crystal	space group	functional	remark	result
hexagonal TmPdGe	P6̄2m	ML-r2SCAN meta-GGA	-	resistivity ρ at 300 K 47 μΩ cm
amorphous 49SnO₂-45ZnO-6SiO₂ (mol%)	-	ML-r2SCAN meta-GGA	a learned potential made the glass	static relative permittivity εr 13.9